{"compound": "intermetallic SrMgCu", "space_group": "Pnma, No. 62", "method": "ML-DFT-r2SCAN", "unscreened plasma frequency [eV]": 3.95}
{"compound": "intermetallic BiNi3Cu9", "space_group": "C2/m, No. 12", "method": "ML-DFT-r2SCAN", "unscreened plasma frequency [eV]": 4.21}